Estimates for ideal, clean interfaces

## R-3m LiRhO2(10-14) on Cmcm BaZnOS(010)
ML-predicted r2SCAN+rVV10 results
work of separation: 0.75 J/m²